orthorhombic In₂Mo₃O₁₂; ML-r2SCAN+U; predicted energy gap 4.49 eV
Y₂Ru₂Zn₃ in C2/m; ML-r2SCAN; predicted energy gap 0.00 eV
Ca₂₄CoSi₉MoPd in R-3m; ML-r2SCAN; predicted energy gap 0.00 eV
Zr3Pd3Zn2 in P63/mcm; ML-r2SCAN; predicted energy gap 0.00 eV
La5I3 in P63/mcm; ML-r2SCAN; predicted energy gap 0.00 eV
Y₃Nb₂Al₂VRu in R-3; ML-r2SCAN; predicted energy gap 0.00 eV
Bi₃Mg₂Nb₃O₁₄ in P4₂/mnm; ML-r2SCAN+U; predicted energy gap 2.42 eV
YZr2Se3 in P-3m1; ML-PBEsol; predicted energy gap 0.00 eV